Estimates, from a fitted model

# ML-estimated formation enthalpy per atom [eV per atom]; ML-estimated melting point [K]; ML-estimated Debye temperature [K]; ML-estimated H_V [GPa]; ML-estimated volume per atom [Å³]
F6FeK3 -2.9 1100 327 1.55 16.42
CTa10 -0.17 2700 274 5.3 16.90
Ho2O15Ti3Zn6 -2.8 1700 461 9.1 11.46
BaBe2H6 -0.33 1000 426 3.76 11.05
B2O9Pr2Te -2.8 1700 452 7.6 12.23
ordered Na0.5Li0.5 -0.03 400 216 0.089 29.3
Rh17Si4 -0.36 1800 370 5.1 13.52
Cs2NaLaI6 -1.7 900 108 0.62 47.2
SrLi3Nb3As2O13 -2.5 1200 432 5.1 12.49
CuGe3Na2O8 -1.8 1200 383 5.2 12.89
Cr2PbO4 -2.0 1800 345 8.2 12.29
PPt (space group Pnma, no. 62) -0.56 1400 271 8.2 15.66
CuO2Sn -1.3 1300 297 3.75 14.78
Rh2Ta -0.55 2100 315 8.0 14.86
B0.99Al0.01As -0.16 2000 654 18.9 13.79
OV4 -0.8 1900 464 7.2 12.06